Surrogate-model predictions

| Compound | Functional | Remark | Result |
|---|---|---|---|
| tetragonal TiAl3(112)/tetragonal CoPt(100) | estimated r2SCAN+rVV10 | - | work of interfacial separation 4.07 J m⁻² |
| cubic Co2FeAl(100)/orthorhombic CaSO4(001) | estimated r2SCAN+rVV10 | this method failed a lab check: work of separation | work of interfacial separation 0.6 J m⁻² |
| trigonal Ta2C(01-11)/tetragonal V3S(110) | estimated r2SCAN+rVV10 | - | work of interfacial separation 3.33 J m⁻² |
| hexagonal TaSi2(10-10)/hexagonal Os(10-11) | estimated r2SCAN+rVV10 | - | work of interfacial separation 5.17 J m⁻² |
| cubic ErMg(110)/cubic NdPt2(100) | estimated r2SCAN+rVV10 | - | work of interfacial separation 3.17 J m⁻² |
| TiSi2(001) [Fddd]/rhombohedral RhF3(0001) | estimated r2SCAN+rVV10 | this method failed a lab check: work of separation | work of interfacial separation 4.41 J m⁻² |
| cubic Sr3SnO(110)/trigonal BeF2(10-11) | estimated r2SCAN+rVV10 | this method failed a lab check: work of separation | work of interfacial separation 0.88 J m⁻² |
| tetragonal HfH2(101)/hexagonal Zr2InN(0001) | estimated r2SCAN+rVV10 | - | work of interfacial separation 3.49 J m⁻² |
| cubic NbO(110)/tetragonal Ta5Si3(110) | estimated r2SCAN+rVV10 | - | work of interfacial separation 2.61 J m⁻² |
| Mo(110) on top of YB-ended aluminium diboride-type YB2(11−21) | estimated r2SCAN+rVV10 | this method has passed no lab check, and failed one on pairs that react | work of separation (WoS) 4.27 J m⁻² |
| Be(0001) on top of Al2O3(01−12) (corundum type) | estimated r2SCAN+rVV10 | this method failed a lab check: a work of adhesion's change between two substrates | work of separation (WoS) 1.19 J m⁻² |
| hexagonal Hf5Si3(0001)/rhombohedral La2GeI2(0001) | estimated r2SCAN+rVV10 | this method failed a lab check: work of separation | work of interfacial separation 1.08 J m⁻² |
| R-3m PdCoO2(01-12) on P63/mmc Ru(0001) | estimated r2SCAN+rVV10 | - | work of interfacial separation 3.05 J m⁻² |
| P4/mbm YB4(100) on Fm-3m Li2Se(111) | estimated r2SCAN+rVV10 | this method failed a lab check: work of separation | work of interfacial separation 1.09 J m⁻² |
| hexagonal NbAu2(11-20)/orthorhombic Sb2Se3(101) | estimated r2SCAN+rVV10 | this method failed a lab check: work of separation | work of interfacial separation 1.68 J m⁻² |
| hexagonal Ti2InN(0001)/rhombohedral MgB9N(0001) | estimated r2SCAN+rVV10 | this method failed a lab check: work of separation | work of interfacial separation 3.76 J m⁻² |